A fitted model's guesses for real and hypothetical materials (not simulated directly):

Task: estimate the ML-r2SCAN meta-GGA result for Ir2Cu4Ga3V7La3 (P-62m).
Answer: energy of formation -0.29 eV per atom

Q: What does ML-r2SCAN+rVV10 give for a-Hf-Ti-Si-O (cation ratio Hf:Ti:Si = 81:14:5) (remark: a learned potential made the glass)?
A: The density is 8.43 g/cm³.

Q: What does ML-r2SCAN+U give for Mg3CrS6O24 (R3)?
A: The mean electron mass is 17.0 electron masses.

Q: What does ML-r2SCAN meta-GGA give for VO2 (Pbcn)?
A: The plasma frequency is 1.22 eV.

Task: estimate the ML-r2SCAN meta-GGA result for RbSr(SiO3)F (P-6m2).
Answer: electronic permittivity 2.50

Q: What does ML-r2SCAN+rVV10 give for Pb3SbTe2 (010) (Immm)?
A: The surface energy is 0.34 J/m².

Task: estimate the ML-r2SCAN+rVV10 result for P4mm BaTiO3(100) on F-43m BP(100) (remark: this method failed a lab check).
Answer: work of separation 2.14 J/m²

Q: What does ML-r2SCAN meta-GGA give for amorphous La55Ta45 oxide (remark: a learned potential made the glass)?
A: The static dielectric constant is 21.5.

Q: What does ML-r2SCAN meta-GGA give for Ag2Os4Sn3Sc3 (P4/mmm)?
A: The resistivity at 300 K is 27.2 μΩ cm.

Task: estimate the ML-r2SCAN+rVV10 result for Nb4O5(100)/Bi2Al4O9(100), lattice match 2 (remark: this method failed a lab check).
Answer: work of separation 2.32 J/m²

Task: estimate the ML-r2SCAN meta-GGA result for the interface between crystalline Hf3AlN4 and Al2O3 (remark: a learned potential made the glass; this method failed a lab check).
Answer: effective work function 4.51 eV

Task: estimate the ML-HSE06 hybrid DFT result for K2Pa2HfS6 (C2/m).
Answer: predicted band gap 0.04 eV

Task: estimate the ML-r2SCAN with HSE06 band edges result for Au2Pb on H-terminated diamond(110) (remark: this method failed a lab check).
Answer: electron barrier 4.86 eV

Q: What does ML-r2SCAN+rVV10 with HSE06 band edges give for a film of ZrN(100) on B4C(010) (remark: this method failed a lab check)?
A: The electron barrier is 2.40 eV.

Task: estimate the ML-r2SCAN meta-GGA result for an amorphous SiO2–HfO2 dielectric stack incorporating a layer of Ag–P–O with cation fractions of 50% Ag and 50% P (remark: a learned potential made the glass; this method failed a lab check; the HfO2 is largely crystalline).
Answer: threshold shift -0.855 V

Task: estimate the ML-r2SCAN meta-GGA result for a-S-Sb-In (34 at.% Sb and 18 at.% In, balance S) (remark: a learned potential made the glass).
Answer: static dielectric constant 28.8